Machine-learning estimates, not calculations

According to ML-r2SCAN+rVV10, Ibam Ti6Ge5(010) on I41md NbAs(103) has an interface separation energy of 2.57 J/m².
At the ML-r2SCAN+rVV10 level, C2/m NbAs2(20-1) on I4/mcm Zr2Si(001) shows an interface separation energy of 3.65 J/m².
At the ML-r2SCAN+rVV10 level, cubic SrTiO3(110) covered by B2 ErMg(110) (remark: this method failed a lab check: work of separation) shows an interface separation energy of 2.66 J/m².
According to ML-r2SCAN+rVV10, rutile IrO2(100) covered by hexagonal Ti2InN(10-10) has an interface separation energy of 4.01 J/m².
At the ML-r2SCAN+rVV10 level, rhombohedral KHoS2(10-14) covered by monoclinic BaBiO3(010) shows an interface separation energy of 0.99 J/m².
At the ML-r2SCAN+rVV10 level, bcc Na(110) covered by A15 Nb3Au(110) shows an interface separation energy of 1.4 J/m².
At the ML-r2SCAN+rVV10 level, cubic InP(111)A covered by rhombohedral SrSn2As2(0001) (remark: this method failed a lab check: work of separation) shows an interface separation energy of 0.87 J/m².
At the ML-r2SCAN+rVV10 level, tetragonal CuAu(110) covered by tetragonal Sn(100) shows an interface separation energy of 1.85 J/m².
At the ML-r2SCAN+rVV10 level, cubic RuAl(100) covered by cubic V3Ge(100) shows an interface separation energy of 5.85 J/m².
According to ML-r2SCAN+rVV10, a Cd(0001)/B-terminated MgB2(10−14) stack (remark: this method has passed no lab check, and failed one on pairs that react) has a work of interfacial separation per unit area of 1.17 J/m².
At the ML-r2SCAN+rVV10 level, I4/mmm NbGa3(101) on I41md NbAs(103) shows an interface separation energy of 2.13 J/m².
According to ML-r2SCAN+rVV10, monoclinic NdSe2(100) covered by cubic InP(100) has an interface separation energy of 0.85 J/m².